# Learned estimates of DFT results for real and hypothetical materials (not first-principles results)

Calculations on amorphous 47.5SnO<sub>2</sub>·13In<sub>2</sub>O<sub>3</sub>·26MgO·13.6SiO<sub>2</sub> with ML-r2SCAN+rVV10 (remark: a learned potential made the glass) yield a density of 5.59 g/cm³.